# Predictions of a model fitted to DFT (not calculations)

Task: estimate the ML-r2SCAN+U result for YSmLa2Ca2Sr2O10 (C2/m) (remark: without LO-TO splitting).
Answer: ω_max(Γ) 560 1/cm